Surrogate-model predictions

surrogate r2SCAN+rVV10 predicts that P4/mmm TiAl(110) on Pnnm PtO2(100) (remark: this method failed a lab check: work of separation) has a work of separation (WoS) of 5.4 J/m^2.
surrogate r2SCAN+rVV10 gives the Mg(0001)/C40-structured NbSi$_{2}$(0001) interface (remark: this method has passed no lab check, and failed one on pairs that react) an interfacial cleavage energy of 2.1 J/m^2.
surrogate r2SCAN+rVV10 predicts that Ag$_{2}$O$_{3}$(010) on BaO(100) has a work of separation (WoS) of 1.4 J/m^2.
surrogate r2SCAN+rVV10 gives the CoAl(110)/TaN(001) (rock salt type) interface (remark: this method has passed no lab check, and failed one on pairs that react) an interfacial cleavage energy of 3.1 J/m^2.
surrogate r2SCAN+rVV10 gives Hf$_{5}$Si$_{3}$(10$\bar{1}$0) on Sr$_{2}$Ta$_{2}$O$_{7}$(010) (remark: this method failed a lab check: work of separation) a work of separation (WoS) of 2.2 J/m^2.
surrogate r2SCAN+rVV10 gives P4/mbm Nb3Si2(111) on F-43m ScPdSb(110) (remark: this method failed a lab check: work of separation) a work of separation (WoS) of 2.6 J/m^2.
surrogate r2SCAN+rVV10 gives NbGe$_{2}$(0001) on PtCoO$_{2}$(0001) a work of separation (WoS) of 5.7 J/m^2.
surrogate r2SCAN+rVV10 predicts that SrTl(110) on NbTe$_{4}$(100) has a work of separation (WoS) of 1.1 J/m^2.
surrogate r2SCAN+rVV10 predicts that Ag(100) on hexagonal NbN(10$\bar{1}$0) has a work of separation (WoS) of 1.8 J/m^2.
surrogate r2SCAN+rVV10 gives Ga$_{2}$Se$_{3}$(010) on CaS(100) a work of separation (WoS) of 0.6 J/m^2.
surrogate r2SCAN+rVV10 gives LaH$_{2}$(111) on PrSF(001) (remark: this method failed a lab check: work of separation) a work of separation (WoS) of 1.1 J/m^2.
surrogate r2SCAN+rVV10 predicts that Pd$_{20}$Te$_{7}$(01$\bar{1}$2) on PrOBr(001) (remark: this method failed a lab check: work of separation) has a work of separation (WoS) of 0.4 J/m^2.
surrogate r2SCAN+rVV10 predicts that P6/mmm MgB2(10-11) on Pm-3m TiRe(100) has a work of separation (WoS) of 4.3 J/m^2.
surrogate r2SCAN+rVV10 predicts that Ni$_{3}$Si(111) on Ba$_{2}$CaWO$_{6}$(001) (remark: this method failed a lab check: work of separation) has a work of separation (WoS) of 1.4 J/m^2.
surrogate r2SCAN+rVV10 predicts that Pt$_{2}$Ge$_{3}$(100) on CdSnAs$_{2}$(101) (remark: this method failed a lab check: work of separation) has a work of separation (WoS) of 1.7 J/m^2.
surrogate r2SCAN+rVV10 predicts that Os(0001) on NbSb$_{2}$(20$\bar{1}$) has a work of separation (WoS) of 2.9 J/m^2.